ML estimates for real and hypothetical materials:

Q: What does ML-DFT (r2SCAN) give for Al2 Co1 Hf2 Zn12 in Cmmm?
A: The shear modulus is 59 GPa.

Task: estimate the ML-r²SCAN+rVV10 with HSE06 band edges result for nickel monosilicide (011) on lead(II) oxide (100), lattice match 2 (remark: this method failed a lab check).
Answer: electron barrier 0.77 eV